Surrogate-model predictions

cubic MnO(100)/defect chalcopyrite ZnIn2Te4(100) interface / ML-estimated r2SCAN+rVV10 / work of separation W_sep 0.37 J m-2
interface between Be(0001) and monoclinic tungsten trioxide-type WO3(010) / ML-estimated r2SCAN+rVV10 (remark: this method failed a lab check: a work of adhesion's change between two substrates) / work of separation W_sep 1.58 J m-2
orthorhombic NbB(001)/orthorhombic Mg2SiO4(100) interface / ML-estimated r2SCAN+rVV10 (remark: this method failed a lab check: work of separation) / work of separation W_sep 1.55 J m-2
monoclinic ZrTe3(001)/orthorhombic Cu3Sn(021) interface / ML-estimated r2SCAN+rVV10 / work of separation W_sep 0.73 J m-2
rhombohedral Bi(0001)/cubic LaMg(110) interface / ML-estimated r2SCAN+rVV10 / work of separation W_sep 1.22 J m-2
cubic Nb3Pt(110)/bixbyite Ho2O3(110) interface / ML-estimated r2SCAN+rVV10 (remark: this method failed a lab check: work of separation) / work of separation W_sep 2.54 J m-2
interface between Rh(001) and orthorhombic perovskite-type LaGaO3(100) / ML-estimated r2SCAN+rVV10 (remark: this method failed a lab check: a work of adhesion's change between two substrates) / work of separation W_sep 1.92 J m-2
cubic MgPd(110)/cubic Cu3NbSe4(110) interface / ML-estimated r2SCAN+rVV10 (remark: this method failed a lab check: work of separation) / work of separation W_sep 1.21 J m-2
interface between Ce(001) and Sn-ended 211 MAX-type Zr2SnC(0001) / ML-estimated r2SCAN+rVV10 (remark: this method has passed no lab check, and failed one on pairs that react) / work of separation W_sep 2.92 J m-2
half-Heusler NbFeSb(110)/α-Ge3N4(10-10) interface / ML-estimated r2SCAN+rVV10 / work of separation W_sep 2.86 J m-2
CrB-type TaB(010)/rhombohedral MgPSe3(0001) interface / ML-estimated r2SCAN+rVV10 (remark: this method failed a lab check: work of separation) / work of separation W_sep 3.03 J m-2
orthorhombic TiSi(001)/C49 HfGe2(010) interface / ML-estimated r2SCAN+rVV10 / work of separation W_sep 2.74 J m-2
trigonal Ti6O(0001)/orthorhombic InOF(100) interface / ML-estimated r2SCAN+rVV10 (remark: this method failed a lab check: work of separation) / work of separation W_sep 4.29 J m-2
B2 YbIn(110)/matlockite-type CaHBr(001) interface / ML-estimated r2SCAN+rVV10 (remark: this method failed a lab check: work of separation) / work of separation W_sep 0.34 J m-2
Im-3m K(110) on Fm-3m MgS(100) / ML-estimated r2SCAN+rVV10 (remark: this method failed a lab check: work of separation) / work of separation W_sep 0.4 J m-2
hexagonal LiPd(10-10)/trigonal Ge2Sb2Te5(0001) interface / ML-estimated r2SCAN+rVV10 (remark: this method failed a lab check: work of separation) / work of separation W_sep 1.43 J m-2